Properties predicted by machine learning for known or invented materials (not calculations)

Calculations on Ba$_{5}$Rh$_{2}$Zn$_{5}$ (space group C2/m) with ML-r2SCAN meta-GGA yield a plasma energy ħω_p of 2.46 eV. With ML-HSE06 hybrid DFT, we obtain for As on Se's site in Ge4TeSe3 (space group R3m) (remark: further charges may be stable) a (0/+1) donor level above the valence band of 0.01 eV. Calculations on the (100) surface of CoSi (space group Pnma) with ML-r2SCAN meta-GGA yield a γ$_{surf}$ of 2.58 J m-2. Calculations on the V$_{\mathrm{I}}$ defect in Ag$_{2}$Ba$_{2}$I$_{2}$STe (space group P4mm) (growth conditions giving the lowest defect formation energy) with ML-r2SCAN with HSE06 band edges (remark: further charges may be stable) yield a formation energy ΔE$_{f}$ with the Fermi level at the center of the bandgap of 1.63 eV.